Rough figures, taken from calculations and perturbed at random.

Applied to substitutional S on the N site neighboring substitutional B on the Al site in AlN, approximate HSE06 hybrid DFT gives the binding energy (positive if they attract) (between neutral defects) as 0.91 eV.
The predicted segregation energy (from the interior of GaAs) for Se replacing As at the interface between Al0.5Ga0.5As and the GaAs(001) substrate (impurity sheet density 0.78×10¹⁴ cm⁻²), using approximate r2SCAN meta-GGA, is -0.10 eV.
In the approximate HSE06 with spin–orbit coupling description of Hg0.5Zn0.5S/CdS on ZnSe(001), the hole barrier from the first layer into the second is 0.4 eV.
Turning to vacancy-mediated S diffusion on the O sublattice in SnO (P4/nmm, tetragonal, doubly positive), the approximate HSE06 hybrid DFT migration barrier (within the (0 0 1) plane) amounts to 0.7 eV.
